Surrogate-model predictions for materials that may not exist

Calculations on CdGaAlSiAs4 in P-42_1m with ML-r²SCAN (remark: without LO-TO splitting) yield a highest Γ-point phonon frequency of 403 1/cm.
With ML-r²SCAN, we obtain for Na3TlGeSe3O11 in P-1 (remark: without LO-TO splitting) a highest Γ-point phonon frequency of 876 1/cm.
With ML-r²SCAN, we obtain for ZrTi7N8 in Fm-3m (remark: without LO-TO splitting) a highest Γ-point phonon frequency of 626 1/cm.
Calculations on ZrTa(AsO4)3 in R3c with ML-r²SCAN (remark: without LO-TO splitting) yield a highest Γ-point phonon frequency of 1082 1/cm.
Calculations on SrAs2O6 in P6_3/mcm with ML-r²SCAN (remark: without LO-TO splitting) yield a highest Γ-point phonon frequency of 763 1/cm.
Calculations on Cs2HgSn in Cmcm with ML-r²SCAN (remark: without LO-TO splitting) yield a highest Γ-point phonon frequency of 160 1/cm.
With ML-r²SCAN, we obtain for LaF3 in Pm-3m (remark: without LO-TO splitting) a highest Γ-point phonon frequency of 373 1/cm.
With ML-r²SCAN, we obtain for Sr5NbN5 in Pbcm (remark: without LO-TO splitting) a highest Γ-point phonon frequency of 758 1/cm.
Calculations on ScIn2GaN4 in Pmc2_1 with ML-r²SCAN (remark: without LO-TO splitting) yield a highest Γ-point phonon frequency of 669 1/cm.
Calculations on CaAl2O4 in P-31m with ML-r²SCANh (remark: without LO-TO splitting) yield a highest Γ-point phonon frequency of 898 1/cm.
With ML-r²SCAN, we obtain for CsRbSeO3 in P-3m1 (remark: without LO-TO splitting) a highest Γ-point phonon frequency of 809 1/cm.
With ML-r²SCAN, we obtain for Pr2TiN3 in C2/c (remark: without LO-TO splitting) a highest Γ-point phonon frequency of 750 1/cm.